| Formula | Symmetry | Functional | εs |
|---|---|---|---|
| potassium nickel oxide K₂NiO₂ | I4/mmm | ML-r²SCAN+U and HSE06 | 5.99 |
| LiGeS2 | P-1 | ML-r²SCANh | 14.0 |